Estimates for ideal, clean interfaces

Within surrogate r²SCAN+rVV10, cubic Si(110)/cubic GaAs(100) is found to have a work of separation of 2.2 J/m^2. NaCl-type TbAs(100)/face-centered cubic Ni(111) was studied in surrogate r²SCAN+rVV10, where its work of separation equals 2.6 J/m^2. Within surrogate r²SCAN+rVV10, trigonal Ag2F(10-10)/B2 PrCd(100) is found to have a work of separation of 3.1 J/m^2. Within surrogate r²SCAN+rVV10, monoclinic HfO2(10-1)/rhombohedral SrCN2(11-20) is found to have a work of separation of 1.5 J/m^2. orthorhombic WTe2(001)/β-Zr2N2S(0001) was studied in surrogate r²SCAN+rVV10 (remark: this method failed a lab check: work of separation), where its work of separation equals 0.6 J/m^2. Within surrogate r²SCAN+rVV10, rhombohedral MoB2(10-14)/hexagonal LiO(10-10) (remark: this method failed a lab check: work of separation) is found to have a work of separation of 1.1 J/m^2. trigonal SiO2(10-11)/cubic SrTe(100) was studied in surrogate r²SCAN+rVV10, where its work of separation equals 1.4 J/m^2. Within surrogate r²SCAN+rVV10, Fm-3m Co2MnAl(100) on Cmcm YGe3(010) is found to have a work of separation of 4.1 J/m^2. Re(0001) deposited on corundum-structured In2O3(01−12) was studied in surrogate r²SCAN+rVV10 (remark: this method failed a lab check: a work of adhesion's change between two substrates), where its work of separation equals 2.2 J/m^2. Within surrogate r²SCAN+rVV10, monoclinic As2Te3(001)/loellingite FeAs2(010) is found to have a work of separation of 0.5 J/m^2. TiAl3-type NbGa3(101)/hexagonal Y5Ge3(10-10) was studied in surrogate r²SCAN+rVV10, where its work of separation equals 2.7 J/m^2. hexagonal NbSe2(0001)/trigonal TiS2(0001) was studied in surrogate r²SCAN+rVV10 (remark: this method failed a lab check: work of separation), where its work of separation equals 0.4 J/m^2. Cu(111) deposited on KTaO3(110) was studied in surrogate r²SCAN+rVV10 (remark: this method failed a lab check: a work of adhesion's change between two substrates), where its work of separation equals 0.9 J/m^2. Within surrogate r²SCAN+rVV10, cubic CoGa(110)/monoclinic TiS3(10-1) (remark: this method failed a lab check: work of separation) is found to have a work of separation of 1.1 J/m^2. Within surrogate r²SCAN+rVV10, tetragonal Cu2ZnGeSe4(001)/orthorhombic SrSnO3(001) is found to have a work of separation of 0.8 J/m^2. Within surrogate r²SCAN+rVV10, Ag(001) on PbWO4(001) (scheelite structure) (remark: this method failed a lab check: a work of adhesion's change between two substrates) is found to have a work of separation of 0.6 J/m^2. Within surrogate r²SCAN+rVV10, Ca(111) deposited on tetragonal zirconia-structured ZrO2(101) (remark: this method failed a lab check: a work of adhesion's change between two substrates) is found to have a work of separation of 1.1 J/m^2. pyrochlore Bi2Ru2O7(111)/hexagonal CuS(0001) was studied in surrogate r²SCAN+rVV10, where its work of separation equals 1.4 J/m^2. Within surrogate r²SCAN+rVV10, Fd-3m LuRh2(110) on R-3m PtCoO2(0001) is found to have a work of separation of 5.4 J/m^2. Within surrogate r²SCAN+rVV10, Mn5Si3-type Y5Si3(10-10)/rhombohedral SrCN2(11-20) (remark: this method failed a lab check: work of separation) is found to have a work of separation of 1.1 J/m^2. rhombohedral BiAlO3(11-20)/rhombohedral Sr3P2O8(01-12) was studied in surrogate r²SCAN+rVV10, where its work of separation equals 1.7 J/m^2. Within surrogate r²SCAN+rVV10, L12 ScRh3(100)/hexagonal SrP(10-10) (remark: this method failed a lab check: work of separation) is found to have a work of separation of 3.1 J/m^2. Within surrogate r²SCAN+rVV10, Pm-3m ThRh3(100) on C2/m NbSb2(20-1) is found to have a work of separation of 3.5 J/m^2. Ba(110) deposited on Ta2Si(101) was studied in surrogate r²SCAN+rVV10 (remark: this method has passed no lab check, and failed one on pairs that react), where its work of separation equals 1.7 J/m^2.